## AlRb2BO4 [No. 216], (210) surface
ML-r2SCAN meta-GGA results
ionization energy: 3.29 eV

## AlZn2AgO4 [No. 121], (112) surface
ML-r2SCAN meta-GGA results
ionization energy: 5.80 eV

## SrBa2GeO5 [No. 140], (112) surface
ML-r2SCAN meta-GGA results
ionization energy: 2.80 eV

## SnInAgSe4 [No. 82], (100) surface
ML-r²SCAN+rVV10 results
ionization energy: 6.00 eV

## Mg4LiNa3S16 [No. 125], (100) surface
ML-r²SCAN+rVV10 results
ionization energy: 5.15 eV

## TiNa5As3 [No. 14], (10-2) surface
ML-r2SCAN meta-GGA results
ionization energy: 3.07 eV

## La8ZnP7O24 [No. 2], (20-3) surface
ML-r2SCAN meta-GGA results
ionization energy: 4.17 eV

## Zn2Sr4As2S3 [No. 194], (0001) surface
ML-r²SCAN+rVV10 results
ionization energy: 4.71 eV

## BaSrZnP2 [Cmc21], (111) surface
ML-r²SCAN+rVV10 results
ionization energy: 3.09 eV

## Pr2SnSi2S8 [Cc], (010) surface
ML-r²SCAN+rVV10 results
remark: 4f levels left out
ionization energy: 5.78 eV

## YSnBiO5 [No. 65], (111) surface
ML-r²SCAN+U results
ionization energy: 5.74 eV

## Sr2SbH [No. 129], (001) surface
ML-r2SCAN meta-GGA results
ionization energy: 3.21 eV

## AlLi8NaBaO9 [No. 63], (130) surface
ML-r2SCAN meta-GGA results
ionization energy: 3.55 eV

## GaMnBiO5 [No. 55], (100) surface
ML-r²SCAN+U results
ionization energy: 5.73 eV

## Au2HfO5 [C2/c], (10-1) surface
ML-r2SCAN meta-GGA results
ionization energy: 6.62 eV

## Pt2BiP7F24 [No. 160], (11-20) surface
ML-r²SCAN+rVV10 results
ionization energy: 6.87 eV

## NbGaMnO5 [No. 2], (001) surface
ML-r²SCAN+U results
ionization energy: 6.16 eV

## Mo2Cu2TaC2O14 [No. 14], (001) surface
ML-r²SCAN+U+rVV10 results
ionization energy: 7.87 eV

## BaNaSb [No. 194], (10-12) surface
ML-r2SCAN meta-GGA results
ionization energy: 3.18 eV

## SrInAsO [P63mc], (10-10) surface
ML-r2SCAN meta-GGA results
ionization energy: 4.28 eV

## Pb6Sr5Ba4Se5S10 [No. 38], (102) surface
ML-r²SCAN+rVV10 results
ionization energy: 4.38 eV

## Zr2N2Se [No. 194], (10-11) surface
ML-r2SCAN meta-GGA results
ionization energy: 4.90 eV

## Cr2Si4O11 [No. 2], (010) surface
ML-r²SCAN+rVV10 results
ionization energy: 6.23 eV

## Al4Ca2Si5O18 [No. 166], (10-17) surface
ML-r2SCAN meta-GGA results
ionization energy: 6.46 eV